Neural-network predictions for materials that may not exist

We ran ML-DFT (r2SCAN) on Hf8Al2In16Ge4IrRh2 (Immm, orthorhombic) and found that its heat of formation is -0.33 eV per atom.